ML estimates for real and hypothetical materials (not simulated directly)

FeGa2Sn in C2221 was studied in ML-DFT-r2SCAN, where its formation energy from the elements equals 0.07 eV atom⁻¹.